Formula	Symmetry	Functional	Highest phonon frequency [cm-1]
Pd6SrS8	I4/mmm	ML-DFT (r2SCAN)	402
CuHg2F6	P21/c	ML-DFT (r2SCAN)	521
aluminum antimonide	-	ML-DFT (r2SCAN)	342
BiGa2ThO8	Cmmm	ML-DFT (r2SCAN)	764
EuAmH6O6	P3m1	ML-DFT (r2SCAN)	3604
SrAu2Sn2	Cmcm	ML-DFT (r2SCAN)	161
LiBa2Sn	Pnma	ML-DFT (r2SCAN)	300
alpha-PbO2-type magnesium fluoride	-	ML-DFT (r2SCAN)	623
Os2Mg	Imma	ML-DFT (r2SCAN)	308
NaScF4	Pnma	ML-DFT (r2SCAN)	625
RbK2In3O6	P-3m1	ML-DFT (r2SCAN)	562
CrMn3Rb3F16	Pbam	ML-r2SCAN+U	695
Cu2Mg2Ba3As4	P-3m1	ML-DFT (r2SCAN)	301
Sn2GeS4	P21/m	ML-r2SCAN+rVV10	416
AlAuTeSe	Cc	ML-DFT (r2SCAN)	388
SrCaSe2	P-4	ML-r2SCAN+rVV10	243
SnGaBa2S5	Cmc21	ML-r2SCAN+rVV10	363
cobalt oxyhydroxide	Pnma	ML-r2SCAN+U	2897
ZnAgBS3	Cm	ML-DFT (r2SCAN)	780
NaInSe2	R-3m	ML-DFT (r2SCAN)	222
RuO	Cmcm	ML-r2SCAN+U	635
beryllium bromide	Pa-3	ML-DFT (r2SCAN)	586
calcium borophosphate	P21/c	ML-DFT (r2SCAN)	1289
MoMnBa5O10	R-3m	ML-r2SCAN+U	729